Rough figures, taken from calculations and perturbed at random

Formula, Space group, Case, Functional, Remark, Result
cubic Y2O3, Ia-3, Ca on Y's site next to Si on Y's site, approximate DFT-HSE06, -, transition level ε(0/2−) measured from the VBM 4.66 eV
ordered Hf0.5Zr0.5O2, #7, "nearest-neighbor Si_Hf–Al_Zr pair, long-range-ordered alloy", approximate DFT-HSE06, the host may rearrange around Al_Zr–Si_Hf(+1); the host may rearrange around Al_Zr–Si_Hf(+2), transition level ε(2+/1+) measured from the VBM 0.71 eV
rhombohedral perovskite LAO, -, nearest-neighbor Mg_Al–Hf_Al pair, approximate DFT-HSE06, -, transition level ε(1+/0) measured from the VBM 0.35 eV
ferroelectric orthorhombic hafnia, -, nearest-neighbor Ta_Hf–N_O pair, approximate DFT-HSE06, some electrons of N_O–Ta_Hf(-4) may be the host's own; some electrons of N_O–Ta_Hf(-5) may be the host's own; N_O–Ta_Hf(-5) may not be converged, transition level ε(4−/5−) measured from the VBM 5.66 eV
α-gallium(III) nitride, -, nearest-neighbor P_N–Mn_Ga pair, approximate DFT-HSE06, -, transition level ε(1+/0) measured from the VBM 0.93 eV
alpha-Al2O3, R-3c, Ge on Al's site next to interstitial H, approximate DFT-HSE06, -, transition level ε(2+/0) measured from the VBM 4.6 eV
baddeleyite (zirconium dioxide), -, V_O, approximate DFT-HSE06, -, transition level ε(2+/1+) measured from the VBM 3.53 eV
zincite (zinc(II) oxide), -, nearest-neighbor V_Zn–Cl_O pair, approximate DFT-HSE06, -, transition level ε(1+/0) measured from the VBM 0.17 eV
4H-silicon carbide, -, nearest-neighbor Si_C–Cl_C pair, approximate DFT-HSE06, -, transition level ε(1+/0) measured from the VBM 3.05 eV